Estimates, from a fitted model

At 300 K, Co2MnSb has an ML-estimated elastic constant c11 of 205 GPa.
At 300 K, Tb2AlI7Cl6 has an ML-estimated elastic constant c11 of 18.2 GPa.
At 300 K, Al0.4Ga0.6O3Yb [R-3c, #167] has an ML-estimated elastic constant c11 of 288 GPa.
At 300 K, Li2SeI6 has an ML-estimated elastic constant c11 of 33.5 GPa.
At 300 K, Zr0.96Ti0.04O2 [Fm-3m, #225] has an ML-estimated elastic constant c11 of 397 GPa.